Calculated results with some random noise added

According to approximate HSE06, Ba incorporated on the Hf sublattice adjacent to Ca incorporated on the Hf sublattice in monoclinic HfO2 (remark: the host may rearrange around Ba_Hf–Ca_Hf(-2); the host may rearrange around Ba_Hf(0)) has a binding energy Eb for Ba_Hf^0 + Ca_Hf^2- ⇌ (Ba_Hf–Ca_Hf)^2- (> 0 is attractive) of 1.27 eV.

According to approximate HSE06, C incorporated on the N sublattice adjacent to C incorporated on the N sublattice in hexagonal BN has an ε(-/0) − Ev of 2.65 eV.

At the approximate HSE06 level, La on Zr's site next to Nb on Zr's site in monoclinic ZrO2 [P21/c] shows a binding energy Eb for La_Zr^- + Nb_Zr^+ ⇌ (La_Zr–Nb_Zr)^0 (> 0 is attractive) of -0.12 eV.

At the approximate HSE06 level, P incorporated on the S sublattice adjacent to a vacancy on the S sublattice in 2H-MoS2 shows a binding energy Eb for P_S^- + V_S^0 ⇌ (P_S–V_S)^- (> 0 is attractive) of 0.27 eV.

According to approximate HSE06, diffusion of the Cl_O-V_O complex in Y2O3 [No. 206] (bixbyite, q = +1) (remark: At the highest saddle the closed shell isn't the lowest electronic state; If the spin changes on the way, to 2 unpaired electrons, the barrier in r2SCAN could be as low as 2.29 eV) has a migration barrier in all three dimensions of 3.13 eV.

According to approximate HSE06, As incorporated on the Si sublattice adjacent to Mg incorporated on the Si sublattice in α-quartz SiO2 (remark: As_Si–Mg_Si(-3) has rearranged away from the named sites; the host may rearrange around As_Si–Mg_Si(-3); As_Si–Mg_Si(-3) may not be converged) has a binding energy Eb for As_Si^- + Mg_Si^2- ⇌ (As_Si–Mg_Si)^3- (> 0 is attractive) of -1.46 eV.

At the approximate HSE06 level, Fe on Ga's site next to interstitial Be in wurtzite GaN [P63mc] shows an ε(+/2+) − Ev of 1.32 eV.

At the approximate r2SCAN level, diffusion of the Si_Ag-V_Ag complex in Ag [No. 225] (fcc) shows a migration barrier in all three dimensions of 0.18 eV.

According to approximate HSE06, a C antisite on the Si site adjacent to a C antisite on the Si site in β-SiC has an ε(+/2+) − Ev of 0.62 eV.

At the approximate r2SCAN level, Mg_i migration in GeO2 [No. 152] (α-quartz, q = +2) shows a [0 0 1] migration barrier of 0.47 eV.

According to approximate HSE06, Li incorporated on the Be sublattice adjacent to a vacancy on the O sublattice in wurtzite BeO [No. 186] (remark: Li_Be–v_O(-3) is lower with its parts further apart) has an ε(3-/-) − Ev of 8.84 eV.

According to approximate r2SCAN, diffusion of the N_O-V_O complex in Ga2O3 [No. 12] (β-phase, q = +1) has a [0 1 0] migration barrier of 2.27 eV.

At the approximate HSE06 level, substitutional Mg adjacent to a C interstitial in cubic diamond (C) (remark: Mg_C–C_i(+2) has rearranged away from the named sites) shows a binding energy Eb for Mg_C^+ + C_i^+ ⇌ (Mg_C–C_i)^2+ (> 0 is attractive) of 8.27 eV.

At the approximate HSE06 level, Si on Sc's site next to Si on Sc's site in cubic Sc2O3 [Ia-3] shows a binding energy Eb for Si_Sc^+ + Si_Sc^+ + h⁺ ⇌ (Si_Sc–Si_Sc)^3+ (> 0 is attractive) of 0.58 eV.

According to approximate HSE06, Li incorporated on the Al sublattice adjacent to Li incorporated on the Al sublattice in wurtzite AlN [No. 186] (remark: Li_Al–Li_Al(-4) may not be converged; Li_Al–Li_Al can rearrange into a lower defect) has a binding energy Eb for n-type limit, EF = Ec (> 0 is attractive) of -2.15 eV.

According to approximate HSE06, N incorporated on the O sublattice adjacent to N incorporated on the O sublattice in theta-Al2O3 has an ε(2+/3+) − Ev of 1.18 eV.

According to approximate r2SCAN, C_i migration in ZnSe [No. 216] (zinc-blende, q = +2) has a migration barrier in all three dimensions of 0.76 eV.

According to approximate HSE06, Na incorporated on the Mg sublattice adjacent to Na incorporated on the Mg sublattice in rock-salt MgO has a binding energy Eb for neutral pair from neutral constituents (> 0 is attractive) of 0.59 eV.

At the approximate HSE06 level, Mg on In's site next to a vacancy of In in bixbyite In2O3 [Ia-3] shows an Ec − ε(-/0) of 0.83 eV.

According to approximate r2SCAN, diffusion of the Nb_Ni-V_Ni complex in NiSi [No. 62] (orthorhombic) has a [0 1 0] migration barrier of 2.19 eV.

At the approximate HSE06 level, Ga incorporated on the Hf sublattice adjacent to N incorporated on the O sublattice in ZrHfO4 [No. 7] (ordered mixed crystal) shows an ε(2-/+) − Ev of 2.16 eV.

According to approximate HSE06, a nitrogen–silicon divacancy in sinoite (Si2N2O) (remark: v_N–v_Si(-1) can rearrange into a lower defect; v_N–v_Si(-2) can rearrange into a lower defect; v_N–v_Si can rearrange into a lower defect) has an ε(2-/-) − Ev of 2.87 eV.

According to approximate HSE06, substitutional Ga adjacent to the Fe interstitial in diamond cubic Si [No. 227] has a binding energy Eb for neutral pair from neutral constituents (> 0 is attractive) of 1.98 eV.

At the approximate r2SCAN level, Ag migration by the vacancy mechanism in TiC [Fm-3m] (rock-salt, on Ti's site, paired with a vacancy of Ti) (remark: The search reached its limit of time before it had tried every likely hop, so a lower path is likelier than usual; The C atoms round a vacancy of Ti can bond to each other in many ways, of which a search meets only some) shows a migration barrier in all three dimensions of 5.73 eV.

At the approximate r2SCAN level, S migration by the vacancy mechanism in TaN [P-6m2] (WC-type, on N's site, paired with a vacancy of N) shows a migration barrier within the (0 0 1) plane of 4.49 eV.